Formula; Symmetry; Theory; Remark; Estimated band gap [eV]
rhombohedral NaYS2; R-3m; ML-HSE06; -; 3.24
cubic Na3LaTe3; Pm-3m; ML-HSE06; -; 1.55
cubic ZrAgAuIn; F-43m; ML-HSE06; -; 0.00
Fr2S3; Cmc21; ML-HSE06; -; 2.34
orthorhombic CdAl2O4; Pnma; ML-HSE06; -; 4.43
RbLa3Lu2Ti2O12; Pn-3; ML-PBE0; -; 5.30
trigonal Rb3MgZn2F9; P-3m1; ML-HSE06; -; 7.33
orthorhombic C16H8O10Ru2; Imm2; ML-HSE06; -; 3.57
monoclinic CoCrC2; P21; ML-HSE06; -; 0.00
monoclinic KEuP4O12; P21/c; ML-HSE06; -; 3.72
monoclinic C6ON4; P21/c; ML-HSE06; -; 5.81
Rb12Ga5Ge7H41; Pm; ML-HSE06; -; 4.08
triclinic ordered MgGe0.875Si0.125As1.5P0.5; P1; ML-HSE06; -; 1.82
BaEr2FeO5; Pnma; ML-HSE06; 4f levels left out; 2.90
tetragonal CoZnO2; I-42d; ML-HSE06; -; 2.15
monoclinic Cs2RbGa3S6; C2/c; ML-HSE06+D3; -; 3.88